Rough figures, taken from calculations and perturbed at random.

For reference, the approximate r2SCAN+rVV10 with HSE06 band edges electron barrier from the lower sheet into the upper for the copper tungsten sulfide/gallium selenide vdW heterojunction is -0.45 eV.
In the approximate r2SCAN meta-GGA description of B on Ge's site next to P on Ge's site in zinc-blende SiGe (F-43m, an ordered alloy), the lowest energy found relative to the nearest pair (charge 0, 5.55 Å apart) is 0.04 eV.
[approximate HSE06 + spin-orbit coupling] The electron barrier from the first layer into the second for the interface of Al$_{0.625}$Ga$_{0.375}$As$_{0.625}$P$_{0.375}$ with AlAsP (P content 31.25%) on a (001) AlAs substrate is about 0.0 eV.
Within approximate HSE06 + spin-orbit coupling, the hole barrier from the first layer into the second for the interface of InAlAs (In content 18.75%) with In$_{0.9375}$Ga$_{0.0625}$As$_{0.625}$P$_{0.375}$ on a (001) InP substrate comes to -0.27 eV.
The approximate HSE06 hybrid DFT binding energy (positive if they attract) (Fermi level at mid-gap) for a complex of an indium monovacancy and a silicon atom occupying an indium lattice site in zincblende InP (remark: Si_In–v_In can rearrange into a lower defect; v_In can rearrange into a lower defect) is 0.9 eV.
